ML-DFT-r2SCAN predicts that LaFeSi₃GeRuAu₂ [P2/m, #10] has a formation energy with spin-orbit coupling of -0.5 eV/atom.
ML-DFT-r2SCAN predicts that BaSc₃Os₂Ge [P4/nmm, #129] has a formation energy with spin-orbit coupling of -0.5 eV/atom.
ML-DFT-r2SCAN gives Hf₂WNiRh₂Al₃ [Amm2, #38] a formation energy with spin-orbit coupling of -0.7 eV/atom.
ML-r2SCAN+U predicts that CaCeCrHfO₆ [Pc, #7] has a formation energy with spin-orbit coupling of -3.4 eV/atom.
ML-r2SCAN+U gives Ni₃SO₆ [P2₁/c, #14] a formation energy with spin-orbit coupling of -1.3 eV/atom.
ML-DFT-r2SCAN predicts that SrPt₄As₆ [C2/c, #15] has a formation energy with spin-orbit coupling of -0.7 eV/atom.
ML-DFT-r2SCAN predicts that SrMg₃Ag [P2₁/m, #11] has a formation energy with spin-orbit coupling of -0.1 eV/atom.
ML-DFT-r2SCAN predicts that Ba₂IrZnN [P4/mmm, #123] has a formation energy with spin-orbit coupling of -0.5 eV/atom.
ML-DFT-r2SCAN predicts that Ti₃Pd₅Sb₅ [P-1, #2] has a formation energy with spin-orbit coupling of -0.5 eV/atom.
ML-DFT-r2SCAN predicts that HfRh₅ [Cmmm, #65] has a formation energy with spin-orbit coupling of -0.5 eV/atom.
ML-r2SCAN+rVV10 gives Tl2NpBr4Cl2 [C2/m] a formation energy with spin-orbit coupling of -1.5 eV/atom.
ML-DFT-r2SCAN gives NbRhPt2 [Pmm2] a formation energy with spin-orbit coupling of -0.6 eV/atom.
ML-DFT-r2SCAN predicts that NiAl₅Pt₆ [Immm, #71] has a formation energy with spin-orbit coupling of -0.9 eV/atom.
ML-DFT-r2SCAN gives MgIr3 [P63/mmc] a formation energy with spin-orbit coupling of -0.1 eV/atom.
ML-r2SCAN+rVV10 predicts that Li6Rh2AsS3 [P1] has a formation energy with spin-orbit coupling of -1.0 eV/atom.
ML-r2SCAN+rVV10 predicts that ScCuSb2 [P4/nmm] has a formation energy with spin-orbit coupling of -0.5 eV/atom.